## monoclinic Ag10W3S14 (#3)
ML-r2SCAN meta-GGA results
bulk modulus: 20.2 GPa

## cubic Fe3In3ZrSbO12 (#198)
ML-r2SCAN+U results
bulk modulus: 163 GPa